# Values estimated by a neural network (not first-principles results)

With ML-r²SCAN+U, we obtain for a neutral Ge vacancy in GeV2TeO7 (P-1) (Ge-rich) a formation energy E_f of 3.65 eV. With ML-HSE, we obtain for the (100) surface of LiCdPO4 (Pna21) (from the bulk band edges) an ionization potential (IP) of 7.82 eV. With ML-r²SCAN with HSE06 band edges, we obtain for α-Ga2O3 (0001) contacted by Hf2Ga3 (remark: this method failed a lab check) an n-type barrier height of 0.18 eV. With ML-r²SCAN+D4, we obtain for a (110)-oriented surface of SeO2 (P2_12_12_1, #19) an ionization potential (IP) of 7.35 eV. Calculations on a boron interstitial in GaBF4 (Pnma, #62) with ML-r²SCAN with HSE06 band edges (remark: further charges may be stable) yield an E(0/+1) - E_VBM of 3.75 eV. With ML-r²SCAN and r²SCAN+rVV10, we obtain for Mg24TeSe16S7 (R-3c, #167) a static dielectric constant of 15.4. Calculations on IrAl3 (Pnma, #62) with ML-r²SCAN yield an α_V/3 at 300 K of 9.0 10⁻⁶/K. Calculations on amorphous Sb6Ga7Se80Te7 with ML-r²SCAN+D3 (remark: a learned potential made the glass) yield a formation energy of -0.04 eV atom⁻¹. With ML-r²SCAN+rVV10, we obtain for C16H18Cl2N2OZn (P-1, #2) a predicted VBM–CBM gap of 3.02 eV. Calculations on a-Sc19.6Al18.4Lu2O60 with ML-r²SCAN+rVV10 (remark: a learned potential made the glass) yield a mass per unit volume of 3.84 g cm⁻³. Calculations on Nb (110)/β-gallia-structured Ga2O3 (010) with ML-r²SCAN+rVV10 (remark: this method failed a lab check) yield an interfacial cleavage energy of 3.28 J/m^2. Calculations on RuAl (110)/Ca-terminated CaTiO3 (010) with ML-r²SCAN+rVV10 with HSE06 band edges yield an n-type barrier height of 0.80 eV.